Machine-learning estimates, not calculations

When Fe on Hf's site next to a vacancy of O in monoclinic HfO2 (space group P21/c) is calculated with ML-estimated HSE06 (remark: shallow levels aren't counted), the +3/+2 thermodynamic level (from VBM) is 0.12 eV.
We ran ML-predicted HSE06 on W occupying one Ga site as a nearest neighbour of substitutional Nb on the Ga site in CuAu-I ordered InGaAs2 (space group P-4m2) (an ordered alloy) and found that its charge-conserving binding energy for Nb_Ga(0) + W_Ga(+2) → Nb_Ga–W_Ga(+2) is 0.11 eV.
We ran ML-predicted HSE06 on a complex of Al on the Hf site and As replacing a Hf atom in Hf0.5Zr0.5O2 in hafnia's polar orthorhombic form, with Hf and Zr in alternate (001) planes and found that its charge-neutral pair binding energy is 3.21 eV.
We ran estimated r2SCAN on migration of interstitial gold in HfSiO4 (space group I41/amd) (zircon-type, charge +3) and found that its energy barrier for diffusion (excluding formation) is 0.93 eV.
We ran ML-predicted HSE06 on the C_i defect and one Mo atom in place of a host Al atom on neighbouring sites in rhombohedral LaAlO3 (space group R-3c) and found that its association energy for Mo_Al(0) + C_i(-2) → Mo_Al–C_i(-2) is 1.07 eV.
When a single Pd atom replacing Si and Pt occupying one Si site side by side in silicon is calculated with estimated HSE06, the binding energy (positive if they attract) (Pd_Si(0) + Pt_Si(0) → Pd_Si–Pt_Si(0)) is 1.22 eV.
When the Fe_i-H_i pair in rock-salt MgO is calculated with ML-HSE06, the fixed-charge binding energy (q = +1) is 1.1 eV.
When one Cu atom in an interstitial position next to Al at a site normally held by Sn in rutile SnO2 is calculated with ML-HSE06, the binding energy for Al_Sn(-1) + Cu_i(+1) → Al_Sn–Cu_i(0) is 0.94 eV.
We ran ML-estimated HSE06 on the Be_Ga-W_Ga complex in wurtzite GaN (space group P63mc) and found that its defect-pair binding energy for Be_Ga(-1) + W_Ga(+2) → Be_Ga–W_Ga(+1) is 1.04 eV.
We ran estimated HSE06 on nitrogen substituting for oxygen paired with a Be_i interstitial in α-quartz SiO2 (remark: shallow levels aren't counted) and found that its thermodynamic charge transition level (+1/-1) from the valence band is 6.66 eV.
When the As_O-Be_Ga complex in monoclinic Ga2O3 is calculated with ML-HSE06 (remark: shallow levels aren't counted), the ε(0/-1) referenced to the valence band edge is 2.95 eV.
We ran ML-predicted r2SCAN on W migration by the interstitial mechanism in Ge (space group Fd-3m) (diamond-cubic, charge +3) and found that its activation energy for migration is 1.35 eV.
We ran surrogate HSE06 on a complex of a F_i interstitial and an O_i interstitial in cubic BN (remark: shallow levels aren't counted) and found that its transition level for -1/-3 relative to the VBM is 5.09 eV.
When a complex of silicon in place of one lanthanum atom and zinc replacing a lanthanum atom in A-type La2O3 is calculated with ML-predicted HSE06 (remark: shallow levels aren't counted), the thermodynamic charge transition level (+3/+2) from the valence band is 0.14 eV.
We ran ML-predicted HSE06 on one Ga atom in place of a host N atom and Ge at a site normally held by Al on neighbouring sites in wurtzite AlN (remark: shallow levels aren't counted) and found that its position of the +1/0 level above the VBM is 2.8 eV.
When migration of interstitial Ti in Cu2O (space group Pn-3m) (cuprite, charge +4) is calculated with surrogate r2SCAN, the rate-limiting migration barrier is 0.72 eV.
We ran surrogate HSE06 on a B_Zr substitution paired with substitutional Mg on the Zr sublattice in monoclinic ZrO2 (space group P21/c) and found that its binding energy evaluated at mid-gap is 0.05 eV.
When the In-on-Ti substitution adjacent to Si at a site normally held by Ti in anatase TiO2 (space group I41/amd) is calculated with ML-HSE06 (remark: shallow levels aren't counted), the (0/-1) level measured from the valence band maximum is 0.89 eV.
When interstitial B in charge state -1 in rhombohedral LiTaO3 is calculated with ML-r2SCAN, the energy barrier for diffusion (excluding formation) is 1.34 eV.
We ran estimated HSE06 on the nearest-neighbour pair of N substituting for O and Fe on the Al sublattice in α-Al2O3 (space group R-3c) (remark: shallow levels aren't counted) and found that its transition level above valence band (+4/+3) is 0.32 eV.
When Ca at a site normally held by Si adjacent to substitutional O on the N site in sinoite (Si2N2O) is calculated with ML-estimated HSE06 (remark: shallow levels aren't counted), the 0/-1 thermodynamic level (from VBM) is 1.43 eV.
When a complex of the Ga_Si substitutional defect and the Zn-on-C substitution at nearest-neighbour separation in 4H-SiC is calculated with surrogate HSE06, the energy gain upon Ga_Si(-1) + Zn_C(-2) → Ga_Si–Zn_C(-3) is -1.46 eV.
We ran surrogate r2SCAN on vacancy-mediated O_Nb (V_Nb partner) in bcc Nb and found that its activation energy for migration is 0.99 eV.
When the P_In-P_In pair in bixbyite In2O3 (space group Ia-3) is calculated with estimated HSE06, the binding energy (Fermi level at the host's own trapped hole's level) is 0.08 eV.
When the first-neighbour pair formed by one Ca atom in place of a host Al atom and W occupying one Al site in zinc-blende AlAs (space group F-43m) is calculated with ML-predicted HSE06, the binding energy (positive if they attract) (Ca_Al(-1) + W_Al(+3) → Ca_Al–W_Al(+2)) is 1.06 eV.
We ran surrogate HSE06 on Sr in place of one Ce atom paired with the Ce vacancy in cubic CeO2 (remark: shallow levels aren't counted) and found that its (-4/-6) level measured from the valence band maximum is 2.03 eV.
When Ge on Mo's site next to P on S's site in 2H-MoS2 (space group P63/mmc) is calculated with ML-HSE06, the reaction energy gain for Ge_Mo(-2) + P_S(-1) → Ge_Mo–P_S(-3) is -0.83 eV.
When Hf atom at an interstitial site in the +1 charge state in fluorite CaF2 is calculated with ML-predicted r2SCAN, the migration energy is 1.92 eV.
We ran estimated r2SCAN on the Au interstitial [+1] in ZnSe (space group F-43m) (zinc-blende) and found that its migration barrier is 0.49 eV.
When a single Ag atom replacing Si and P occupying one Si site on neighbouring sites in zinc-blende SiGe (space group F-43m) (an ordered alloy) is calculated with ML-predicted HSE06 (remark: shallow levels aren't counted), the depth of the +1/0 level below the CBM is 0.95 eV.
When Te at a site normally held by O directly beside P occupying one O site in wurtzite ZnO is calculated with surrogate HSE06 (remark: shallow levels aren't counted), the +2/+1 thermodynamic level (from VBM) is 0.63 eV.
We ran ML-predicted HSE06 on interstitial hydrogen beside a manganese atom occupying a strontium site in tetragonal SrTiO3 (space group I4/mcm) (remark: shallow levels aren't counted) and found that its charge transition level (+2/+1) below the conduction band minimum is 2.17 eV.